Surrogate-model predictions

formula & symmetry & system & theory & remark & result \\
\hline
monoclinic HfO2 & P21/c & P on Hf's site next to Zr on Hf's site & ML-predicted HSE06 & - & binding energy (positive if they attract) (between neutral defects) 0.04 eV \\
quartz (SiO2) & P3221, #154 & F_i-Ag_Si associate & ML-predicted HSE06 & shallow levels aren't counted & transition level above valence band (-2/-3) 4.43 eV \\